Predictions of a model fitted to DFT for possibly hypothetical materials:

When C6H8Na2O11Se2 [P-1] is calculated with ML-r2SCAN+rVV10 shifted to the HSE06 gap, the onset of direct absorption at 1 per μm is 4.0 eV.
We ran ML-r2SCAN on BeZnInSi3As4P3 [P-1] and found that its highest polar longitudinal frequency is 542 cm-1.